| formula | space group | case | functional | specific surface energy [J/m2] |
|---|---|---|---|---|
| Nb₄Tc₅ | I4/mmm, #139 | (211) slab | ML-r2SCAN | 2.99 |